Approximate values: calculated results with some random noise added.

The approximate HSE06 hybrid DFT data give the migration barrier (in all three dimensions) for diffusion of interstitial platinum in corundum alumina (R-3c, no. 167, 2+ charge state, unpaired electrons: 2) (remark: If the spin changes on the way, to 0 unpaired electrons, the barrier in r2SCAN could be as low as 1.50 eV; If the spin changes on the way, to 0 unpaired electrons, the barrier in HSE06 could be as low as 1.47 eV) as 2.2 eV.
In the approximate HSE06 hybrid DFT description of diffusion of interstitial bromine in gallium antimonide (GaSb) (1- charge state) (remark: In r2SCAN, at the highest saddle, a mostly filled level lies 0.26 eV above the host's conduction edge, so with that method's gap the defect may not hold this charge there), the migration barrier (in all three dimensions) is about 1.04 eV.
The approximate HSE06 hybrid DFT migration barrier (in all three dimensions) for diffusion of interstitial zinc in zinc blende boron arsenide (F-43m, no. 216, 2+ charge state) is 1.64 eV.
The migration barrier (along [0 0 1]) for diffusion of interstitial vanadium in rutile tin dioxide (P42/mnm, no. 136, 3+ charge state, unpaired electrons: 2), according to approximate HSE06 hybrid DFT, is 0.76 eV.
In this work, the migration barrier (in all three dimensions) for O migration by the interstitial mechanism in TiC (Fm-3m, rock-salt) at the approximate r2SCAN meta-GGA level is 3.92 eV.
The migration barrier (within the (0 0 1) plane) for diffusion of interstitial iron in bulk 2H-tungsten diselenide (P63/mmc, no. 194, 1+ charge state, unpaired electrons: 3), according to approximate HSE06 hybrid DFT, is about 0.48 eV.
The approximate HSE06 hybrid DFT prediction for the migration barrier (within the (0 0 1) plane) of diffusion of interstitial tungsten in ordered zinc blende InGaAs2 (P-4m2, no. 115, 2+ charge state, unpaired electrons: 2) (remark: The search reached its limit of time before it had tried every likely hop, so a lower path is likelier than usual; If the spin changes on the way, to 4 unpaired electrons, the barrier in HSE06 could be as low as 0.90 eV) is about 0.81 eV.
Our approximate HSE06 hybrid DFT estimate of the migration barrier (in all three dimensions) for diffusion of interstitial silver in rhombohedral lanthanum aluminate (R-3c, no. 167, 2+ charge state, unpaired electrons: 1) is about 1.7 eV.
Density functional theory with approximate r2SCAN meta-GGA puts the migration barrier (within the (0 0 1) plane) for diffusion of interstitial silicon in bulk 2H-tungsten diselenide (P63/mmc, no. 194, 2+ charge state) at 1.16 eV.
The short answer is that the approximate r2SCAN meta-GGA migration barrier (in all three dimensions) for diffusion of tantalum-site ruthenium via tantalum vacancies in rock salt tantalum carbide (Fm-3m, no. 225) (remark: The lowest form has the vacancy as far from the guest as the definition allows, so they may repel, and be kept together only by the definition) is 4.67 eV.
Approximate HSE06 hybrid DFT | Ge migration by the interstitial mechanism in C (Fd-3m, diamond-cubic, charge 0, unpaired electrons: 2) (remark: If the spin changes on the way, to 0 unpaired electrons, the barrier in r2SCAN could be as low as 7.22 eV, or lower if opposite spins part; If the spin changes on the way, to 0 unpaired electrons, the barrier in HSE06 could be as low as 7.20 eV, or lower if opposite spins part) | migration barrier (in all three dimensions) | about 8.16 eV
The approximate r2SCAN meta-GGA data give the migration barrier (within the (0 0 1) plane) for diffusion of gallium-site tin via gallium vacancies in gallium nitride (GaN) (2- charge state) as about 2.24 eV.
The approximate HSE06 hybrid DFT migration barrier (in all three dimensions) for Fe migration by the interstitial mechanism in GaAs (F-43m, zinc-blende, charge +1, unpaired electrons: 3) (remark: The search reached its limit of time before it had tried every likely hop, so a lower path is likelier than usual) is about 0.77 eV.
In the approximate r2SCAN meta-GGA description of diffusion of oxygen-site fluorine via oxygen vacancies in monoclinic hafnium oxide (P21/c, no. 14, 3+ charge state) (remark: The guest and the vacancy have formal charges of one sign, so they may repel, and be kept together only by the definition), the migration barrier (within the (1 0 0) plane) is about 1.56 eV.
Approximate HSE06 hybrid DFT predicts the migration barrier (within the (0 0 1) plane) for diffusion of interstitial zinc in hexagonal lanthanum oxide (P-3m1, no. 164, 2+ charge state) (remark: The lowest form's or the saddle's largest moves, in the smaller cell and then in HSE06, add up to over 0.8 Å, so HSE06's value is less sure) to be 0.18 eV.
